Surrogate-model predictions

- P63/mcm Sc5Si3(10-10) on P63/mmc RhTe(10-10): ML-r2SCAN+rVV10 separation work 2.48 J m-2
- face-centered cubic Rh (111)/body-centered cubic Na (110): ML-r2SCAN+rVV10 separation work 1.64 J m-2
- hexagonal Dy (0001)/orthorhombic Hf3AlN (021): ML-r2SCAN+rVV10 separation work 3.06 J m-2
- monoclinic HfS3 (001)/monoclinic YTaO4 (001): ML-r2SCAN+rVV10 separation work 0.29 J m-2
- cubic ZrRu (110)/trigonal CaMg2Sb2 (0001): ML-r2SCAN+rVV10 (remark: this method failed a lab check: work of separation) separation work 1.73 J m-2
- cubic TiN (100)/cubic Fe (110): ML-r2SCAN+rVV10 separation work 2.66 J m-2
- cubic RuSi (100)/cubic RuGe (100): ML-r2SCAN+rVV10 separation work 4.55 J m-2
- orthorhombic SrHfO3 (010)/cubic NaCl (100): ML-r2SCAN+rVV10 separation work 1.19 J m-2
- hexagonal PtSb (10-11)/monoclinic Nb2Se3 (10-1): ML-r2SCAN+rVV10 separation work 0.94 J m-2
- hexagonal Tc (0001)/B2 PrCd (110): ML-r2SCAN+rVV10 separation work 3.16 J m-2
- rhombohedral LiPb (01-12)/cubic Co2MnSi (111): ML-r2SCAN+rVV10 separation work 2.34 J m-2
- body-centered cubic Nb (110)/face-centered cubic Pt (100): ML-r2SCAN+rVV10 separation work 6.46 J m-2
- orthorhombic CdP2 (110)/rhombohedral CaSnF6 (01-12): ML-r2SCAN+rVV10 separation work 0.54 J m-2
- β-Ta2N (0001)/cubic YbHg (111): ML-r2SCAN+rVV10 separation work 2.75 J m-2
- P63/mmc Be(0001) on Pm-3m AuZn(110): ML-r2SCAN+rVV10 separation work 2.3 J m-2
- pyrochlore Bi2Ru2O7 (110)/cubic YIr2 (110): ML-r2SCAN+rVV10 separation work 3.02 J m-2
- MgCu2-type YPt2 (100)/hexagonal Ru7B3 (0001): ML-r2SCAN+rVV10 separation work 3.72 J m-2
- TaN (11-20) (P-62m)/orthorhombic LaRh (010): ML-r2SCAN+rVV10 separation work 2.25 J m-2
- cubic LuPd (100)/cubic Pd3Sn (110): ML-r2SCAN+rVV10 separation work 4.22 J m-2
- P63/mmc Be(0001) on Ia-3 Pr2O3(110): ML-r2SCAN+rVV10 (remark: this method failed a lab check: work of separation) separation work 1.34 J m-2
- monoclinic Sb2AsS2 (20-1)/tetragonal BaTiO3 (110): ML-r2SCAN+rVV10 separation work 0.5 J m-2
- Nb (110)/β-NaFeO2-type LiGaO2 (010) interface: ML-r2SCAN+rVV10 (remark: this method failed a lab check: a work of adhesion's change between two substrates) ideal work of separation (W_sep) 2.47 J m-2
- cubic ScB12 (111)/hexagonal LaZn5 (0001): ML-r2SCAN+rVV10 separation work 4.42 J m-2
- Co (0001)/Pd-terminated delafossite-type PdCoO2 (0001) interface: ML-r2SCAN+rVV10 (remark: this method has passed no lab check, and failed one on pairs that react) ideal work of separation (W_sep) 4.91 J m-2